Machine-learning estimates, not calculations

When interstitial In diffusion in 4H-silicon carbide (charge state +3) is calculated with ML-estimated r²SCAN, the migration barrier is 2.28 eV.